Machine-learning estimates for materials that may not exist (not calculations).

With ML-DFT (r2SCAN), we obtain for the Ca–Ge exchange defect in Ca₅Ge₂As [I4/mcm] (charge: 0) an energy to exchange two nearby atoms of 4.1 eV. Calculations on the In–Ga exchange defect in GaIn₅Y₆ [Cmmm] (charge: 0) with ML-DFT (r2SCAN) yield an energy to exchange two nearby atoms of 0.0 eV. With ML-DFT (r2SCAN), we obtain for the O–Te exchange defect in Dy₂O₂Te (dysprosium oxytelluride) [P3̄m1] (charge: 0) an energy to exchange two nearby atoms of 4.0 eV. With ML-DFT (r2SCAN), we obtain for the Mg–Co exchange defect in Co₂MnMg [P4/mmm] (charge: 0) an energy to exchange two nearby atoms of 0.8 eV. Calculations on the C–Re exchange defect in Re₅CN₂ [P6̄m2] (charge: 0) with ML-DFT (r2SCAN) yield an energy to exchange two nearby atoms of 7.8 eV. Calculations on the Ge–Si exchange defect in SrGe₂Si₂ [I4/mmm] (charge: 0) with ML-DFT (r2SCAN) yield an energy to exchange two nearby atoms of 0.1 eV. With ML-DFT (r2SCAN), we obtain for C and Zr on each other's sites in Zr4C3 [P2/c] (charge: 0) an energy to exchange two nearby atoms of 12.1 eV. With ML-DFT (r2SCAN), we obtain for the Fe–Si exchange defect in FeAl₃Si₃ [C2/m] (charge: 0) an energy to exchange two nearby atoms of 1.8 eV. With ML-r2SCAN+U, we obtain for the O–Ge exchange defect in GeRuO₃ [Cmc2₁] (charge: 0) an energy to exchange two nearby atoms of 6.3 eV. With ML-DFT (r2SCAN), we obtain for the Ni–Ru exchange defect in Ru₇Ni [P6̄m2] (charge: 0) an energy to exchange two nearby atoms of -0.2 eV. With ML-DFT (r2SCAN), we obtain for Ni and Sr on each other's sites in Sr3Ni2 [R-3] (charge: 0) an energy to exchange two nearby atoms of 2.9 eV. Calculations on the Ni–Ti exchange defect in PdBi₃NiMn₂Ti [P3̄m1] (charge: 0) with ML-DFT (r2SCAN) yield an energy to exchange two nearby atoms of 1.3 eV. With ML-DFT (r2SCAN), we obtain for the Cr–Rb exchange defect in SnCrRb₂F₁₂ [Pnma] (charge: 0) an energy to exchange two nearby atoms of 4.2 eV. Calculations on the Rh–Y exchange defect in Rh₄Ni₂Co₃Y₃C₃ [R3m] (charge: 0) with ML-DFT (r2SCAN) yield an energy to exchange two nearby atoms of 2.7 eV. Calculations on Hf and Cr on each other's sites in CrHf4N3 [Pbcm] (charge: 0) with ML-DFT (r2SCAN) yield an energy to exchange two nearby atoms of 1.6 eV. With ML-DFT (r2SCAN), we obtain for the Ni–Si exchange defect in Ni₄CaSi₂ [I4/mcm] (charge: 0) an energy to exchange two nearby atoms of 1.8 eV. With ML-DFT (r2SCAN), we obtain for the Ge–Ir exchange defect in Cu₃GeIr₄Ru₈ [Cmcm] (charge: 0) an energy to exchange two nearby atoms of 0.2 eV. With ML-DFT (r2SCAN), we obtain for the Ag–K exchange defect in BiAg₂K₄N [Amm2] (charge: 0) an energy to exchange two nearby atoms of 1.5 eV. With ML-DFT (r2SCAN), we obtain for the Rh–Sn exchange defect in Rh₁₄Sn₈Sc₁₄Sr [P3m1] (charge: 0) an energy to exchange two nearby atoms of 1.9 eV. With ML-r2SCAN+U, we obtain for the Cl–O exchange defect in AcOCl (actinium oxychloride) [P4/nmm] (charge: 0) an energy to exchange two nearby atoms of 4.3 eV. With ML-DFT (r2SCAN), we obtain for the I–K exchange defect in KNiIO₆ (potassium nickel(IV) periodate) [P312] (charge: 0) an energy to exchange two nearby atoms of 6.1 eV. With ML-DFT (r2SCAN), we obtain for the Te–Nb exchange defect in NbTe (niobium monotelluride) [P6̄m2] (charge: 0) an energy to exchange two nearby atoms of 4.3 eV. Calculations on the Ge–Co exchange defect in Co₂BaGe₂ [I4/mmm] (charge: 0) with ML-DFT (r2SCAN) yield an energy to exchange two nearby atoms of 3.0 eV. With ML-DFT (r2SCAN), we obtain for the Au–Ti exchange defect in Au₃Ti₂Sr₈ [C2/m] (charge: 0) an energy to exchange two nearby atoms of 0.6 eV.